At the ML-HSE06 hybrid DFT level, Zr5N2 (zirconium nitride) [R-3m] shows a predicted VBM–CBM gap of 0.00 eV.
At the ML-r2SCAN meta-GGA level, Bi2SeS2(0001) surface [P-3m1] shows an IP of 6.50 eV.